ML estimates for known or invented materials:

Calculations on LiGeBiTe3 in Cm with ML-r2SCAN+rVV10 yield a mass density of 6.42 g cm⁻³.